Surrogate-model predictions

formula, theory, remark, work of separation [J/m²]
film of F-43m BeS(111)A on P6_3mc PbI2(0001) [4H polytype], estimated r²SCAN+rVV10, -, 0.26
film of Fm-3m LaTe(100) on Fm-3m NaI(100), estimated r²SCAN+rVV10, this method failed a lab check: work of separation, 0.67
film of Cmcm NbB(010) on P3_121 GeO2(01-11), estimated r²SCAN+rVV10, this method failed a lab check: work of separation, 3.51
film of Pm-3m HoRh(111) on R-3m Ba3P2O8(0001), estimated r²SCAN+rVV10, this method failed a lab check: work of separation, 0.89